Rough figures, taken from calculations and perturbed at random

approximate r2SCAN gives the +1 state of the interstitial Na atom in MoS2 in P63/mmc (bulk 2H) (remark: r2SCAN's barrier changed by -0.16 eV from the smaller supercell to the larger, so it may not be converged in the cell's size) a migration barrier (within the (0 0 1) plane) of 1.28 eV. approximate r2SCAN predicts that diffusion of interstitial vanadium in wurtzite ZnO (q=+3, unpaired electrons: 2) (remark: In r2SCAN a form with the displaced host atom further from the guest, or the host further rearranged, lies up to 0.3 eV below the lowest compact form) has a three-dimensional migration energy of 0.84 eV. approximate r2SCAN predicts that Ni(Ru) diffusing via V(Ru) in Ru in P63/mmc (hcp) has a migration barrier (in all three dimensions) of 2.18 eV. approximate r2SCAN predicts that Hf migration by the interstitial mechanism in TiO2 in P42/mnm (rutile, charge +4) (remark: In r2SCAN a form with the displaced host atom further from the guest, or the host further rearranged, lies up to 0.6 eV below the lowest compact form) has a migration barrier (along [0 0 1]) of 1.22 eV. approximate r2SCAN gives the +1 state of K in interstitial configuration in YOF in R-3m (rhombohedral) a diffusion barrier (within the (0 0 1) plane) of 2.2 eV. approximate HSE06 gives vanadium interstitial migration in orthorhombic Si<sub>2</sub>N<sub>2</sub>O in Cmc2<sub>1</sub> (+2 charge state, unpaired electrons: 3) a migration barrier (along [0 0 1]) of 0.62 eV. approximate r2SCAN gives Se hopping via vacancies in SiC in P63mc (4H, on Si's site, paired with a vacancy of Si, charge -2) a migration barrier (within the (0 0 1) plane) of 4.88 eV. approximate HSE06 predicts that mobile interstitial Fe with charge +3 in Al2O3 in C2/m (θ-phase, unpaired electrons: 5) has a hopping barrier for long-range diffusion (along [0 1 0]) of 0.7 eV.